Rough figures, taken from calculations and perturbed at random.

Applied to Zn in the Ir matrix (T = 900 K), approximate r²SCAN gives the free energy of segregation to grain boundaries as about -0.27 eV.
Result for K in the Al matrix (T = 850 K), approximate r²SCAN level, free energy of segregation to grain boundaries: -1.6 eV.
The approximate r²SCAN number for the free energy of segregation to grain boundaries of Se in the W matrix (T = 800 K) is about -1.78 eV.
Applied to Te in hcp Co at 550 K, approximate r²SCAN gives the free energy of segregation to grain boundaries as -0.19 eV.
Evaluating the free energy of segregation to grain boundaries for Pt in the Cu matrix (T = 500 K) with approximate r²SCAN gives -0.3 eV.
For reference, the approximate r²SCAN free energy of segregation to grain boundaries for K in the Mo matrix (T = 400 K) is about -2.34 eV.
